Estimated by a model fitted to DFT

We ran surrogate r2SCAN+rVV10 on the MoP(10-11)/Hf3AlN(010) interface and found that its work of interfacial separation is 5 J/m².
We ran surrogate r2SCAN+rVV10 on the K(100)/CoSi2(111) interface and found that its work of interfacial separation is 1.4 J/m².
We ran surrogate r2SCAN+rVV10 on the Mg(0001)/AuZn(100) interface and found that its work of interfacial separation is 2.2 J/m².
We ran surrogate r2SCAN+rVV10 on Fm-3m Co2FeAl(111) on P63/mmc Ti2AlN(0001) and found that its work of interfacial separation is 5 J/m².
We ran surrogate r2SCAN+rVV10 on Pm-3n Nb3Te(111) on Fm-3m Pt(111) and found that its work of interfacial separation is 5.1 J/m².
When rutile-structured GeO2(100) covered by Cd(0001) is calculated with surrogate r2SCAN+rVV10 (remark: this method failed a lab check: a work of adhesion's change between two substrates), the work of separation (WoS) is 0.5 J/m².
We ran surrogate r2SCAN+rVV10 on the NiSb2(101)/CaCl2(010) interface (remark: this method failed a lab check: work of separation) and found that its work of interfacial separation is 0.3 J/m².
When Fm-3m Pd(100) on P21/c Pb2O3(10-2) is calculated with surrogate r2SCAN+rVV10 (remark: this method failed a lab check: work of separation), the work of interfacial separation is 1.6 J/m².
We ran surrogate r2SCAN+rVV10 on the Cu2GeS3(010)/Ag2BaGeS4(110) interface and found that its work of interfacial separation is 0.8 J/m².
We ran surrogate r2SCAN+rVV10 on the MgPd(100)/RuO2(101) interface and found that its work of interfacial separation is 2.8 J/m².
We ran surrogate r2SCAN+rVV10 on the Sc3InN(100)/hexagonal MoS2(0001) interface (remark: this method failed a lab check: work of separation) and found that its work of interfacial separation is 1.5 J/m².
When GaN(11−20) covered by Tl(0001) is calculated with surrogate r2SCAN+rVV10 (remark: this method failed its lab check), the work of separation (WoS) is 0.8 J/m².
When ZrSiO4(100) covered by Na(110) is calculated with surrogate r2SCAN+rVV10 (remark: this method failed a lab check: a work of adhesion's change between two substrates), the work of separation (WoS) is 0.7 J/m².
We ran surrogate r2SCAN+rVV10 on the PtSe2(0001)/6H SiC(0001)B interface (remark: this method failed a lab check: work of separation) and found that its work of interfacial separation is 0.8 J/m².
We ran surrogate r2SCAN+rVV10 on the Pd2B(010)/Sr2Nb2O7(010) interface (remark: this method failed a lab check: work of separation) and found that its work of interfacial separation is 0.8 J/m².
We ran surrogate r2SCAN+rVV10 on P2/c InNbO4(110) on I4/mmm Ba4As2O(001) and found that its work of interfacial separation is 1.7 J/m².
We ran surrogate r2SCAN+rVV10 on Na(110) on MoO2(−101) (tugarinovite structure) (remark: this method has passed no lab check, and failed one on pairs that react) and found that its work of separation (WoS) is 1.4 J/m².
When the Ba2ZnO3(001)/Cu2GeSe3(010) interface is calculated with surrogate r2SCAN+rVV10, the work of interfacial separation is 0.9 J/m².
We ran surrogate r2SCAN+rVV10 on the LaMg2(100)/ZnSnSb2(100) interface (remark: this method failed a lab check: work of separation) and found that its work of interfacial separation is 2.2 J/m².
When Fm-3m NiSi2(110) on Fm-3m Au(111) is calculated with surrogate r2SCAN+rVV10, the work of interfacial separation is 2.2 J/m².
We ran surrogate r2SCAN+rVV10 on NiAl(110) on Sn-ended Ti2SnC(0001) (211 MAX structure) (remark: this method has passed no lab check, and failed one on pairs that react) and found that its work of separation (WoS) is 2.1 J/m².
When the BaMg2Sb2(10-11)/MgSb2O6(100) interface is calculated with surrogate r2SCAN+rVV10, the work of interfacial separation is 1 J/m².
When SnO2(110) covered by Sr(111) is calculated with surrogate r2SCAN+rVV10 (remark: this method failed a lab check: a work of adhesion's change between two substrates), the work of separation (WoS) is 2.5 J/m².
When the TiIr3(111)/BaPd(010) interface is calculated with surrogate r2SCAN+rVV10, the work of interfacial separation is 2 J/m².
We ran surrogate r2SCAN+rVV10 on Pm-3m NbRh3(110) on P21/m MoTe2(001) and found that its work of interfacial separation is 1.8 J/m².
We ran surrogate r2SCAN+rVV10 on R-3m LaCuO2(01-12) on Immm CsS(011) and found that its work of interfacial separation is 0.6 J/m².
We ran surrogate r2SCAN+rVV10 on the KNiF3(100)/triclinic HfZrO4(001) [baddeleyite (001)] interface and found that its work of interfacial separation is 1.2 J/m².
When Hf(0001) on Ga-ended Ti2GaC(0001) (211 MAX structure) is calculated with surrogate r2SCAN+rVV10 (remark: this method has passed no lab check, and failed one on pairs that react), the work of separation (WoS) is 3.9 J/m².
When the 1T'-MoTe2(001)/Nb3S4(10-10) interface is calculated with surrogate r2SCAN+rVV10, the work of interfacial separation is 1.1 J/m².
When P63/mmc V2GaC(10-10) on P4/nmm SrHBr(001) is calculated with surrogate r2SCAN+rVV10 (remark: this method failed a lab check: work of separation), the work of interfacial separation is 0.3 J/m².
We ran surrogate r2SCAN+rVV10 on the Nb6C5(021)/Tm(10-11) interface and found that its work of interfacial separation is 3.7 J/m².
We ran surrogate r2SCAN+rVV10 on I4/mcm W5Si3(100) on R-3c Ga2O3(10-11) (remark: this method failed a lab check: work of separation) and found that its work of interfacial separation is 2.4 J/m².